Task: estimate the ML-HSE06 result for SrTiOF4 (Pbcn).
Answer: electronic permittivity 2.64